Estimated by a model fitted to DFT

## P4/mbm Hf3Si2(111) on P4/mmm MnIr(112)
ML-r2SCAN+rVV10 results
work of separation per unit area: 4.02 J m-2

## R-3m PdCoO2(0001) on Pnnm RuP2(010)
ML-r2SCAN+rVV10 results
remark: this method failed a lab check: work of separation
work of separation per unit area: 4.42 J m-2

## CdS(100) (F-43m) on TiS3(001) (P21/m)
ML-r2SCAN+rVV10 results
work of separation per unit area: 0.28 J m-2

## W5Si3(100) (I4/mcm) on MgPd(100) (Pm-3m)
ML-r2SCAN+rVV10 results
work of separation per unit area: 2.91 J m-2

## P4/mmm TiAl(001) on I4/mmm Sr4As2O(001)
ML-r2SCAN+rVV10 results
remark: this method failed a lab check: work of separation
work of separation per unit area: 1.24 J m-2

## YIr2(100) (Fd-3m) on GaN(110) (F-43m)
ML-r2SCAN+rVV10 results
remark: this method failed a lab check: work of separation
work of separation per unit area: 2.44 J m-2

## P63/mmc Hf3Al3C5(0001) on R-3 MgPSe3(0001)
ML-r2SCAN+rVV10 results
remark: this method failed a lab check: work of separation
work of separation per unit area: 1.89 J m-2

## CuGaS2(103) (I-42d) on SrSi6N8(010) (Imm2)
ML-r2SCAN+rVV10 results
work of separation per unit area: 1.19 J m-2

## ErAs(100) (Fm-3m) on Dy(10-10) (P63/mmc)
ML-r2SCAN+rVV10 results
work of separation per unit area: 1.75 J m-2

## Fm-3m VH2(111) on R-3m Ba3Nb2O8(0001)
ML-r2SCAN+rVV10 results
remark: this method failed a lab check: work of separation
work of separation per unit area: 0.38 J m-2

## P-4m2 AlInAs2(100) [zincblende (110)] on P-4m2 AlInP2(112) [zincblende (110)]
ML-r2SCAN+rVV10 results
work of separation per unit area: 1.96 J m-2

## TiSe2(0001) (P-3m1) on TaSb2(20-1) (C2/m)
ML-r2SCAN+rVV10 results
work of separation per unit area: 0.44 J m-2

## K(110)/CeO2(110)
ML-r2SCAN+rVV10 results
remark: this method failed a lab check: a work of adhesion's change between two substrates
interface separation energy: 0.95 J m-2

## I-4 Ni3P(101) on Cmcm CaTi2O4(001)
ML-r2SCAN+rVV10 results
work of separation per unit area: 2.3 J m-2

## Ti(0001) (P63/mmc) on TiB2(0001) (P6/mmm)
ML-r2SCAN+rVV10 results
work of separation per unit area: 8.6 J m-2

## NiSb2(101) (Pnnm) on HfIr3(100) (Pm-3m)
ML-r2SCAN+rVV10 results
work of separation per unit area: 3.28 J m-2

## Fm-3m PtSn2(110) on R-3c InF3(10-14)
ML-r2SCAN+rVV10 results
remark: this method failed a lab check: work of separation
work of separation per unit area: 0.74 J m-2

## Ag(111) (Fm-3m) on Ir2P(111) (Fm-3m)
ML-r2SCAN+rVV10 results
work of separation per unit area: 2.48 J m-2

## W(110) (Im-3m) on TaSi2(10-11) (P6422)
ML-r2SCAN+rVV10 results
work of separation per unit area: 4.55 J m-2

## Ti2GaN(0001) (P63/mmc) on La(0001) (P63/mmc)
ML-r2SCAN+rVV10 results
work of separation per unit area: 2.83 J m-2

## Pm-3m KMgH3(100) on Cmcm Sr2Ta2O7(010)
ML-r2SCAN+rVV10 results
work of separation per unit area: 0.41 J m-2

## SrNb2O6(010) (P21/c) on Bi2In4S9(001) (P21/m)
ML-r2SCAN+rVV10 results
work of separation per unit area: 0.86 J m-2

## Fdd2 Y3Ge5(001) on P4/mmm NbIr(101)
ML-r2SCAN+rVV10 results
work of separation per unit area: 3 J m-2

## In(101) (I4/mmm) on TaRu(111) (P4/mmm)
ML-r2SCAN+rVV10 results
work of separation per unit area: 3.14 J m-2

## LiC(011) (Immm) on PtS(101) (P42/mmc)
ML-r2SCAN+rVV10 results
work of separation per unit area: 1.46 J m-2

## I4/mmm TaNi2(112) on Immm Na2PtO2(001)
ML-r2SCAN+rVV10 results
remark: this method failed a lab check: work of separation
work of separation per unit area: 2.31 J m-2

## CoAl(110) on GeO2(100) (rutile structure)
ML-r2SCAN+rVV10 results
remark: this method failed a lab check: a work of adhesion's change between two substrates
interface separation energy: 1.58 J m-2

## Pd(111) (Fm-3m) on Ni(100) (Fm-3m)
ML-r2SCAN+rVV10 results
work of separation per unit area: 4.41 J m-2

## Pt2Si(112) (I4/mmm) on PdCoO2(01-12) (R-3m)
ML-r2SCAN+rVV10 results
work of separation per unit area: 1.94 J m-2

## Hf5Ge3(0001) (P63/mcm) on ZnS(111)A (F-43m)
ML-r2SCAN+rVV10 results
remark: this method failed a lab check: work of separation
work of separation per unit area: 2.32 J m-2

## P4/nmm BiOI(001) on P4mm PbTiO3(100)
ML-r2SCAN+rVV10 results
work of separation per unit area: 0.47 J m-2

## Pm-3m YAg(100) on Fm-3m Pb(110)
ML-r2SCAN+rVV10 results
work of separation per unit area: 2.17 J m-2